| compound | symmetry | system | functional | remark | result |
|---|---|---|---|---|---|
| TaC on F-terminated diamond(001) | - | - | ML-DFT-r2SCAN | - | interfacial energy σ -1.92 J m⁻² |
| La2GaGe3 | Pmm2 | (112) surface | ML-DFT-r2SCAN | - | specific surface energy 0.65 J m⁻² |
| Pt2Ge | I4/mmm | (001) surface | ML-RPBE | - | ΔE_C (RPBE) 2.78 eV |
| Sb3Y | No. 25 | - | ML-r2SCAN+rVV10 | - | ħω_p 1.81 eV |
| Ag(001) in contact with LaPO4(010) | - | - | ML-r2SCAN+rVV10 with HSE06 band edges | - | barrier height ΦBn 3.41 eV |
| Cd3(PO4)2 | P21/c | (011) surface | ML-DFT-r2SCAN | - | ionization energy 7.20 eV |
| RhTe2/SnS monolayer junction | - | - | ML-r2SCAN+rVV10 | - | unrelaxed W_sep 0.40 J m⁻² |
| (21-31) AuIrPd surface | No. 189 | - | ML-DFT-r2SCAN | - | specific surface energy 1.54 J m⁻² |
| Zr/GaSb(110) Schottky junction | - | - | ML-DFT-r2SCAN | - | interfacial energy σ -0.83 J m⁻² |
| ClNa | No. 221 | - | ML-r2SCAN+rVV10, without spin-orbit coupling, over all directions | - | effective mass of electrons 0.37 m0 |
| tetragonal AlInP2(100) [zincblende (110)] on an orthorhombic AlGaN2(100) [wurtzite (11-20)] substrate | - | - | ML-r2SCAN+rVV10 | this method failed a lab check | ideal work of separation (W_sep) 1.57 J m⁻² |
| (10-10) Pd3Te8 surface | No. 148 | - | ML-RPBE | - | ΔE_H (RPBE) 0.27 eV |